Neural-network predictions for materials that may not exist (not calculations).

[ML-DFT (r2SCAN)] K2BNdF8 (P2/m): effective mass of holes = 20 m_e
[ML-r2SCAN+U] Gd2O12W3 (Pbcn): effective mass of holes = 13 m_e